monolayer PtTe2 on Hf(0001) by ML-r2SCAN+rVV10 → unrelaxed work of separation W_sep 2.0 J/m^2
Ca4V2Sn5Pt2 (#2) by ML-DFT (r2SCAN) → rigidity modulus 34 GPa
Mg0.51Al0.45Si0.04O1.27 glass by ML-DFT (r2SCAN) (remark: a learned potential made the glass) → estimated energy gap including band tails 3.7 eV
Ti6Mn2GeC (#79), (130) facet by ML-DFT (r2SCAN) → WF 3.7 eV
Sr4Ga3Ni4AsC2 (#12) by ML-DFT (r2SCAN) → ΔHf -0.4 eV atom⁻¹
amorphous Si37B32Ta23Na8 oxide by ML-DFT (r2SCAN) (remark: a learned potential made the glass) → static k value 6.5
Ba3Ca6PN5 (#18), barium antisite on the nitrogen site (BaN) by ML-hybrid DFT (HSE06) (remark: further charges may be stable) → charge-state transition level (0/-1) referenced to the VBM 1.7 eV
copper selenophosphate (010)/SrZnF4 (112) heterostructure by ML-r2SCAN+rVV10 with HSE06 band edges → valence band step from SrZnF4 to Cu3PSe4 4.8 eV
CoHf3Se6 (#148) by ML-DFT (r2SCAN) → ΔHf -1.3 eV atom⁻¹
HgZn2Se3 (#9), chromium incorporated on the zinc sublattice (CrZn) by ML-r2SCAN+rVV10 with HSE06 band edges (remark: further charges may be stable) → charge-state transition level (+1/0) referenced to the VBM 0.7 eV
Ta2Co contact on AlGaN2 (10-10) by ML-r2SCAN with HSE06 band edges (remark: this method failed a lab check) → electron Schottky barrier 1.5 eV
BiSb7Te12 (C2/m) by ML-hybrid DFT (HSE06) → estimated band gap Eg 0.5 eV
Tb2PtV (#225), neutral vanadium-site vacancy (v_V), in the vanadium-rich limit by ML-DFT (r2SCAN) → E_form 0.4 eV
silicon aluminum yttrium oxynitride glass (Si0.48Al0.44Y0.08O1.16N0.387) by ML-hybrid DFT (HSE06) (remark: a learned potential made the glass) → estimated energy gap including band tails 4.5 eV
V3Si on CdS(10-10) by ML-DFT (r2SCAN) → interface energy 0.6 J/m^2
ScNbC2 (#12), neutral carbon-site vacancy (VC), in the carbon-rich limit by ML-DFT (r2SCAN) → E_form 0.4 eV